Formula; Method; Remark; Schottky barrier height for electrons [eV]
hexagonal Mg(10-10) on cubic BP(110); ML-r²SCAN+rVV10 with HSE06 band edges; this method failed a lab check; 1.28